an orthorhombic IrGe(101)/trigonal La2O2Se(0001) junction was studied in ML-r2SCAN+rVV10 (remark: this method failed a lab check), where its work of separation equals 1.3 J/m². The (210) surface of VNi12Ge3 [P4/mmm] was studied in ML-r2SCAN, where its work function equals 4.7 eV.